Estimated by a model fitted to DFT

When Ag$_\text{Zr}$–Va$_\text{Zr}$ in monoclinic ZrO$_{2}$ (space group P2$_{1}$/c, no. 14) is calculated with surrogate HSE06, the pair binding energy (Ag$_\text{Zr}^{0}$ + Va$_\text{Zr}^{0}$ → (Ag$_\text{Zr}$–Va$_\text{Zr}$)$^{0}$, > 0 is attractive) is 1.07 eV.

We ran surrogate HSE06 on Mg$_\text{Si}$–Zn$_\text{Si}$ in β-Si$_{3}$N$_{4}$ (space group P6$_{3}$/m, no. 176) and found that its pair binding energy (Mg$_\text{Si}^{1-}$ + Zn$_\text{Si}^{0}$ → (Mg$_\text{Si}$–Zn$_\text{Si}$)$^{1-}$, > 0 is attractive) is 0.72 eV.

We ran ML-predicted HSE06 on Be$_\text{Hf}$–N$_\text{i}$ in monoclinic HfO$_{2}$ and found that its pair binding energy (Be$_\text{Hf}^{2-}$ + N$_\text{i}^{3-}$ → (Be$_\text{Hf}$–N$_\text{i}$)$^{5-}$, > 0 is attractive) is -0.75 eV.

We ran estimated HSE06 on Sn$_\text{Zn}$–C$_\text{i}$ in wurtzite ZnO and found that its pair binding energy (Sn$_\text{Zn}^{2+}$ + C$_\text{i}^{1+}$ → (Sn$_\text{Zn}$–C$_\text{i}$)$^{3+}$, > 0 is attractive) is -1.06 eV.

When Na$_\text{C}$–P$_\text{Si}$ in 4H-SiC (space group P6$_{3}$mc, no. 186) is calculated with ML-estimated HSE06, the pair binding energy (Fermi energy at the conduction band edge, > 0 is attractive) is 2.22 eV.

We ran ML-predicted HSE06 on Cl$_\text{O}$–Be$_\text{i}$ in rutile GeO$_{2}$ and found that its pair binding energy (Cl$_\text{O}^{1+}$ + Be$_\text{i}^{2+}$ + 2 e⁻ → (Cl$_\text{O}$–Be$_\text{i}$)$^{1+}$, > 0 is attractive) is -0.14 eV.

When Ga$_\text{Si}$–Mn$_\text{Hf}$ in zircon-type HfSiO$_{4}$ is calculated with ML-predicted HSE06, the pair binding energy (Fermi energy at mid-gap, > 0 is attractive) is -0.12 eV.

When Cu$_\text{i}$–H$_\text{i}$ in zincblende AlAs is calculated with ML-estimated HSE06, the pair binding energy (Cu$_\text{i}^{1+}$ + H$_\text{i}^{1+}$ → (Cu$_\text{i}$–H$_\text{i}$)$^{2+}$, > 0 is attractive) is -0.18 eV.

When In$_\text{C}$–Sn$_\text{C}$ in C (space group Fd-3m, no. 227) is calculated with estimated HSE06, the pair binding energy (In$_\text{C}^{1-}$ + Sn$_\text{C}^{0}$ → (In$_\text{C}$–Sn$_\text{C}$)$^{1-}$, > 0 is attractive) is -2.12 eV.

We ran ML-HSE06 on F$_\text{O}$–Na$_\text{i}$ in ordered Hf$_{0.5}$Zr$_{0.5}$O$_{2}$ (space group Pc, no. 7) (long-range-ordered alloy) and found that its pair binding energy (F$_\text{O}^{1-}$ + Na$_\text{i}^{1-}$ → (F$_\text{O}$–Na$_\text{i}$)$^{2-}$, > 0 is attractive) is 0.78 eV.

We ran ML-predicted HSE06 on Nb$_\text{Zn}$–P$_\text{Ga}$ in InGaZnO$_{4}$ (space group P2/m, no. 10) (long-range-ordered alloy) and found that its pair binding energy (neutral defects, > 0 is attractive) is 0.28 eV.

When F$_\text{i}$–N$_\text{i}$ in zincblende GaP (space group F-43m, no. 216) is calculated with surrogate HSE06, the pair binding energy (F$_\text{i}^{1+}$ + N$_\text{i}^{1+}$ → (F$_\text{i}$–N$_\text{i}$)$^{2+}$, > 0 is attractive) is 0.73 eV.

When Hf$_\text{Al}$–Li$_\text{Al}$ in alpha-Al$_{2}$O$_{3}$ (space group R-3c, no. 167) is calculated with ML-predicted HSE06, the pair binding energy (Hf$_\text{Al}^{0}$ + Li$_\text{Al}^{2-}$ → (Hf$_\text{Al}$–Li$_\text{Al}$)$^{2-}$, > 0 is attractive) is 0.38 eV.

When a vacancy of In next to interstitial Li in zinc-blende InP (space group F-43m) is calculated with estimated HSE06, the pair binding energy (Va$_\text{In}^{1-}$ + Li$_\text{i}^{1+}$ → (Va$_\text{In}$–Li$_\text{i}$)$^{0}$, > 0 is attractive) is 0.73 eV.

When As on N's site next to Lu on Si's site in Si2N2O (space group Cmc21) is calculated with ML-estimated HSE06, the pair binding energy (As$_\text{N}^{2+}$ + Lu$_\text{Si}^{1+}$ → (As$_\text{N}$–Lu$_\text{Si}$)$^{3+}$, > 0 is attractive) is 2.83 eV.

We ran surrogate HSE06 on Sn$_\text{Ge}$–K$_\text{i}$ in zincblende Si$_{0.5}$Ge$_{0.5}$ (long-range-ordered alloy) and found that its pair binding energy (Fermi energy at mid-gap, > 0 is attractive) is 0.11 eV.